formula  theory  remark  mass per unit volume [g/cm3]
a-Li2O-MgO (47.3 mol% MgO, balance Li2O)  ML-r2SCAN+rVV10  a learned potential made the glass  2.51